ML-DFT (r2SCAN) predicts that the neutral point defect V_{N} in C20H26N4 [P-1] (N-rich) has an E_form of 1.4 eV.
an ML model of a learned potential gives (SiO2)0.734(La2O3)0.266 glass a ρ of 4.2 g cm⁻³.
ML-r2SCAN+rVV10 with HSE06 band edges gives the point defect Sb_{Sn} in Sn2CdBeAs4 [I-4] (defect formation energy minimized over growth conditions) (remark: further charges may be stable) a defect formation energy E^f for a mid-gap Fermi level of 0.6 eV.
ML-r2SCAN with HSE06 band edges predicts that N on O's site in Mg2SiO4 [Fd-3m] (remark: further charges may be stable) has an ε(1−/0) − Ev of 3.4 eV.